Estimates, from a fitted model

Table. ML-estimated highest phonon frequency [cm⁻¹].
Zn8Eu16Ba17Pt4O57 | 632
KEr3Tl2Te2Se4 | 186
CeCd0.064Zn0.736Sb2 | 184
SmGa3(BO3)4 | 1352
IrB3O6 | 1305
K2LiSc0.97Cr0.03F6 | 533
RbCuNi3F9 | 580
W0.92Te0.08N0.94 | 675